Surrogate-model predictions

| Compound | Theory | Remark | Work of separation [J m-2] |
|---|---|---|---|
| Fm-3m Co2FeAl(110) on Pca21 HfO2(110) | ML-r²SCAN+rVV10 | this method failed a lab check: work of separation | 1.89 |